formula & symmetry & functional & B$_{0}$ [GPa] \\
\hline
cubic diberyllium boride (Be$_{2}$B) & Fm-3m & ML-r2SCAN & 155 \\